Predictions of a model fitted to DFT for known or invented materials (not simulated directly).

With ML-r2SCAN, we obtain for Sr2IrTaO6 (No. 225) a shear modulus of 88 GPa.

With ML-r2SCAN, we obtain for keutschite (AgCu2AsS4) a shear modulus of 24.8 GPa.

With ML-r2SCAN, we obtain for Hf2Ti3Ge3Au (No. 6) a shear modulus of 78 GPa.

Calculations on La4Ge5Ga2 (P2/m) with ML-r2SCAN yield a shear modulus of 46.7 GPa.